Machine-learning estimates for materials that may not exist (not calculations).

## NaZnRuF6 in P-31c
ML-r2SCAN results
normalized volume derivative of the magnetic moment, (V/M)(dM/dV): 0.0

## Ca2CrO5 in C2/m, (001) facet
ML-r2SCAN results
estimated surface electronic gap: 1.4 eV

## Ag2MgSiO4 in I-4
ML-r2SCAN results
electronic part of the polarisability (αel): 12 Å³ per formula unit

## Ir2AgSb in P4/mmm
ML-r2SCAN results
−ε1/ε2 at 633 nm: 0.1

## Y3Co3Zr2 in Cmcm
ML-r2SCAN results
estimated Eg (with SOC): 0.0 eV

## ScYMg6 in P-4m2
ML-r2SCAN results
longitudinal sound velocity: 5.6 km s⁻¹

## Mn12Cd2In3Ga15Ag6 in Cmm2
ML-r2SCAN results
longitudinal sound velocity: 4.1 km s⁻¹

## Na3CaInS2O10 in R3
ML-r2SCAN results
electron Fröhlich coupling constant: 4